Estimates for ideal, clean interfaces

When Fd-3m ZrMo2(100) deposited on Pnma Ru4Si3(001) is calculated with surrogate r2SCAN+rVV10, the ideal work of separation (W_sep) is 4.4 J/m^2.
When P4/mmm TiAl(110) on P21/c SrNb2O6(011) is calculated with surrogate r2SCAN+rVV10 (remark: this method failed a lab check: work of separation), the ideal work of separation (W_sep) is 0.97 J/m^2.